Machine-learning estimates for known or invented materials (not first-principles results)

Calculations on LiTaO3(11-20) with a BeO(10-10) overlayer with ML-r2SCAN+rVV10 (remark: this method failed a lab check) yield an ideal work of separation of 1.61 J/m2.
Calculations on a (1 2 0)-oriented surface of triclinic lithium tetracyanoborate [P-1] with ML-r²SCAN yield a surface energy of 0.17 J/m2.
Calculations on BL CuCl2 (SG #166) with ML-r2SCAN+rVV10 (remark: this method failed a lab check) yield a W_sep of 0.211 J/m2.
Calculations on a (1 0 2)-oriented surface of monoclinic MnCe2S4 [P21] with ML-r²SCAN yield an E_vac − E_VBM of 4.14 eV.
Calculations on tetragonal Ir16Al8Cu4Ag3Li [I-4] with ML-HSEsol yield a formation energy from the elements of -0.42 eV/atom.
With ML-r²SCAN, we obtain for a (2 0 -1)-oriented surface of monoclinic titanium dioxide [P21/c] an E_vac − E_VBM of 7.61 eV.
Calculations on amorphous Bi49.6O2.5N47.9 with ML-r2SCAN with HSE06's shift (remark: a learned potential made the glass; this method failed a lab check) yield an estimated band gap energy by the Tauc method of 1.57 eV.
Calculations on a CdSSe (43.75% Se)/InAlAs (31.25% In) heterostructure (substrate: InP(001)) with ML-HSE06 with spin–orbit coupling (remark: this method failed a lab check) yield a conduction band discontinuity ΔE_c (positive if higher in In0.3125Al0.6875As) of 0.89 eV.